formula  space group  system  method  remark  result
PdBi2S4  Fd-3m  -  ML-r2SCAN+rVV10  -  modulus of elasticity in shear 12.0 GPa
65.8SrO–13.4La2O3–11.4Nb2O5–9.4Al2O3 glass (mol%)  -  -  ML-r2SCAN with HSE06's shift  a learned potential made the glass; this method failed a lab check  predicted optical gap E_opt from Tauc extrapolation 4.68 eV
hexagonal YF3  No. 176  interstitial Bi atom (Bi(i))  ML-DFT-HSE06  further charges may be stable  charge-state transition level (0/-1) referenced to the VBM 8.07 eV
monoclinic NaP4H3  No. 12  -  ML-DFT-r2SCAN  -  hole effective mass m_h* 1.01 mₑ
triclinic Mo5ReAsTe7  No. 2  -  ML-DFT-r2SCAN  -  plasma frequency 0.72 eV
cubic YAl  No. 221  -  ML-DFT-r2SCAN  -  room-temperature resistivity 21.2 uOhm cm
β-In0.5Al0.5GaO3/β-Ga0.75Al1.25O3, pseudomorphic on β-Al0.75In0.5Ga0.75O3(010)  -  -  an ML model of a dielectric-dependent hybrid + spin-orbit coupling  this method failed a lab check  hole barrier from β-Al0.5In0.5GaO3 into β-Al1.25Ga0.75O3 0.24 eV
triclinic C4H10CaN8O6  No. 2  -  ML-r2SCAN+rVV10  -  hole effective mass m_h* 11.3 mₑ
amorphous Zn46In44Ga10 oxide  -  -  ML-DFT-r2SCAN  a learned potential made the glass  DC dielectric constant 14.4
tetragonal Cs2KOsO6  No. 113  -  ML-DFT-r2SCAN  -  electronic contribution to the dielectric constant from r2SCAN 3.03
hexagonal Ba4CoNbO8  No. 194  at 300 K  ML-r2SCAN+U  -  isotopically pure lattice thermal conductivity 3.9 W/(m·K)
monoclinic Ti2WO6  No. 11  -  ML-PBEsol+U  without LO-TO splitting  highest-frequency Γ mode without LO–TO splitting 778 cm⁻¹